Machine-learning estimates, not calculations

[ML-estimated r2SCAN+rVV10] TiW (100) [bcc (100)]/YPt2 (110) junction: work of separation = 4.21 J/m²
[ML-estimated r2SCAN+rVV10] P (010)/BaAgSb (0001) junction: work of separation = 0.55 J/m²
[ML-estimated r2SCAN+rVV10] Nb4AlC3 (0001)/cubic GaN (111)A junction (remark: this method failed a lab check: work of separation): work of separation = 4.84 J/m²
[ML-estimated r2SCAN+rVV10] I4/mcm Ta2B(101) on Pm-3m HoMg(100): work of separation = 3.34 J/m²
[ML-estimated r2SCAN+rVV10] CuAu3 (100)/Ag2SO4 (111) junction (remark: this method failed a lab check: work of separation): work of separation = 1.34 J/m²
[ML-estimated r2SCAN+rVV10] MgAu (110)/NdMg2 (110) junction: work of separation = 1.84 J/m²
[ML-estimated r2SCAN+rVV10] HfB2 (11-20)/Ba2PdF6 (111) junction (remark: this method failed a lab check: work of separation): work of separation = 1.55 J/m²
[ML-estimated r2SCAN+rVV10] LaB6 (111)/TiAl (101) junction: work of separation = 3.74 J/m²
[ML-estimated r2SCAN+rVV10] CuPd (110)/corundum-type In2O3 (11−20) interface (remark: this method failed a lab check: a work of adhesion's change between two substrates): work of separation = 1.51 J/m²
[ML-estimated r2SCAN+rVV10] Si2N2O (100)/ZnPtF6 (01-12) junction: work of separation = 2.54 J/m²
[ML-estimated r2SCAN+rVV10] Yb3Si5 (10-11)/Ag (110) junction: work of separation = 2.02 J/m²
[ML-estimated r2SCAN+rVV10] Be (10-11)/CdSiAs2 (110) junction (remark: this method failed a lab check: work of separation): work of separation = 1.38 J/m²
[ML-estimated r2SCAN+rVV10] Pt (100)/BaMoO3 (110) junction: work of separation = 2.09 J/m²
[ML-estimated r2SCAN+rVV10] Cmcm Nb2B3(010) on I4/mmm OsAl2(001) (remark: this method failed a lab check: work of separation): work of separation = 4.82 J/m²
[ML-estimated r2SCAN+rVV10] Pd7Se2 (100)/Ta2N (10-10) junction: work of separation = 3.93 J/m²
[ML-estimated r2SCAN+rVV10] I4/mmm La2BiO2(101) on Pnnm CuSe2(010): work of separation = 1.47 J/m²